Estimates from a network trained on simulations for real and hypothetical materials:

We ran ML-r2SCAN+rVV10 on amorphous Hf96Y4 oxide (remark: a learned potential made the glass) and found that its formation energy is -3.74 eV/atom.
We ran an ML model of the study of adsorption in HSE06+D4 (starting from r2SCAN's structures) on orthorhombic LaFe2AsN(130) surface in Cmcm and found that its adsorption energy of OH by HSE06+D4 is -1.36 eV.
We ran ML-r2SCAN+rVV10 on Pt(111) on MoSi2(110) (molybdenum disilicide structure) (remark: this method failed a lab check) and found that its work of separation is 4.66 J/m².
When the (001) surface of BaMn2Si2S7 in C2/c (from the bulk band edges) is calculated with ML-r2SCAN+U, the ionization energy is 5.62 eV.
When tetragonal La5Zn2Ga3Si5(105) surface in I41md is calculated with ML-r2SCAN, the work function is 3.62 eV.
We ran ML-r2SCAN+rVV10 on Ir3Te4 in C2/m and found that its plasma frequency is 2.97 eV.
When chlorine substituting for oxygen in orthorhombic lanthanum orthoferrite in Pnma is calculated with ML-r2SCAN with HSE06 band edges (remark: further charges may be stable), the transition level above valence band (+1/0) is 3.38 eV.
When cubic ScSeCl in P213 (temperature: 300) is calculated with ML-r2SCAN, the mean lattice thermal conductivity with one isotope of each element at 300 K by the Boltzmann equation in r2SCAN is 2.65 W/(m K).